Surrogate-model predictions

monoclinic indium gallium zinc oxide (space group P2/m, No. 10), pair made of a Ta-for-Zn substitution and a Fe interstitial, ordered alloy phase | ML-estimated hybrid DFT (HSE06) | E_bind (positive if bound) for Ta(Zn)^• + Fe(i)^× ⇌ (Ta(Zn)-Fe(i))^•: 0.25 eV